A fitted model's guesses for known or invented materials:

Calculations on BaO-terminated cubic perovskite-type BaTiO₃(001) covered by RuAl(110) with ML-r2SCAN+rVV10 (remark: this method failed a lab check) yield a separation work of 0.75 J/m2. Calculations on Si-terminated X1 oxyorthosilicate-type La₂SiO₅(010) covered by Sn(100) with ML-r2SCAN+rVV10 (remark: this method failed a lab check) yield a separation work of 0.54 J/m2. Calculations on α-MoB-type WB(110) covered by Tl(0001) with ML-r2SCAN+rVV10 (remark: this method failed a lab check) yield a separation work of 1.42 J/m2. Calculations on zabuyelite-type Li₂CO₃(001) covered by W(110) with ML-r2SCAN+rVV10 (remark: this method failed a lab check) yield a separation work of 0.48 J/m2. With ML-r2SCAN+rVV10, we obtain for Ni(111) on Nb2C(01−11) (anti-CdI2 structure) (remark: this method failed a lab check) a separation work of 4.18 J/m2. Calculations on ilmenite-type ZnTiO₃(0001) covered by Fe(110) with ML-r2SCAN+rVV10 (remark: this method failed a lab check) yield a separation work of 1.46 J/m2. Calculations on Ta(110) on TaN(001) (rock salt structure) with ML-r2SCAN+rVV10 (remark: this method failed a lab check) yield a separation work of 3.67 J/m2. With ML-r2SCAN+rVV10, we obtain for K(110) on TiO2-ended BaTiO3(001) (cubic perovskite structure) (remark: this method failed a lab check) a separation work of 1.24 J/m2. Calculations on Ni(111) on NbB(010) (CrB structure) with ML-r2SCAN+rVV10 (remark: this method failed a lab check) yield a separation work of 4.66 J/m2. With ML-r2SCAN+rVV10, we obtain for tugarinovite-type MoO₂(010) covered by Pb(111) (remark: this method failed a lab check) a separation work of 0.54 J/m2. With ML-r2SCAN+rVV10, we obtain for rhombohedral MoB2-type MoB₂(10−14) covered by Ti(0001) (remark: this method failed a lab check) a separation work of 5.24 J/m2. With ML-r2SCAN+rVV10, we obtain for tugarinovite-type MoO₂(−101) covered by Os(0001) (remark: this method failed a lab check) a separation work of 2.10 J/m2.